Estimated by a model fitted to DFT

[ML-DFT-HSE06] ferroelectric orthorhombic hafnium dioxide, substitutional Sc impurity at the Hf site complexed with a substitutional Be impurity at the Hf site (remark: shallow levels aren't counted): (0/+) CTL above the VBM = 0.85 eV
[surrogate DFT-r2SCAN] aluminium oxide (Al₂O₃) (C2/m), Cu interstitial migration, θ-phase, doubly positive: migration barrier = 0.32 eV
[ML-predicted DFT-HSE06] germanium oxide (GeO₂) (P4₂/mnm), vacancy-assisted diffusion of substitutional S on O sites, rutile, doubly positive: migration barrier = 2.76 eV
[ML-predicted DFT-HSE06] monoclinic zirconium oxide, substitutional N impurity at the O site complexed with a substitutional As impurity at the O site: binding energy of the complex (neutral pair from neutral constituents, positive means attraction) = 2.28 eV
[ML-DFT-HSE06] cubic diamond (carbon), interstitial Ni atom complexed with substitutional Si: binding energy of the complex (neutral pair from neutral constituents, positive means attraction) = 0.25 eV
[ML-DFT-HSE06] 3C-carborundum, substitutional Ge impurity at the C site complexed with a substitutional B impurity at the Si site: binding energy of the complex (B_Si⁻ + Ge_C⁰ → (B_Si-Ge_C)⁻, positive means attraction) = 0.99 eV
[ML-estimated DFT-HSE06] elemental silicon (Si), interstitial Si complexed with substitutional P: binding energy of the complex (P_Si⁺ + Siᵢ²⁺ → (P_Si-Siᵢ)³⁺, positive means attraction) = -0.72 eV
[estimated DFT-HSE06] alpha-quartz SiO2 (P3221), As on O's site next to N on O's site: binding energy of the complex (As_O⁺ + N_O⁰ → (As_O-N_O)⁺, positive means attraction) = 2.37 eV
[ML-predicted DFT-HSE06] α-beryllia, O-on-Be antisite complexed with a substitutional As impurity at the Be site: binding energy of the complex (E_F = E_v + E_g/2, positive means attraction) = 1.58 eV
[estimated DFT-HSE06] InGaZnO4 (P2/m), Fe on In's site next to La on Ga's site, an ordered alloy (remark: shallow levels aren't counted): (+/2+) CTL above the VBM = 0.14 eV
[ML-DFT-HSE06] cassiterite (stannic oxide), substitutional Zn impurity at the Sn site complexed with a substitutional Cl impurity at the O site: binding energy of the complex (neutral pair from neutral constituents, positive means attraction) = 3.67 eV
[ML-predicted DFT-HSE06] CaF2 (Fm-3m), Nb on Ca's site next to O on F's site: binding energy of the complex (neutral pair from neutral constituents, positive means attraction) = 4.31 eV